Surrogate-model predictions

surrogate HSE run on α-alumina, Hf on the Al site next to S on the O site finished: E_b (isolated defects minus complex) for (Hf_Al-S_O)⁻¹ formed from Hf_Al⁻¹ + S_O⁰ = 0.75 eV
surrogate HSE run on o-hafnium oxide (Pca2₁), F on the O site next to a C interstitial defect finished: E_b (isolated defects minus complex) for (F_O-Cᵢ)⁺³ formed from F_O⁺¹ + Cᵢ⁺² = -0.13 eV
ML-estimated HSE run on 4H-silicon carbide, As on the C site next to a missing C atom finished: E_b (isolated defects minus complex) for E_F at midgap = 0.76 eV
ML-estimated HSE run on monoclinic zirconia, Nb on the Zr site next to a Zr interstitial finished: E_b (isolated defects minus complex) for neutral defects = 1.27 eV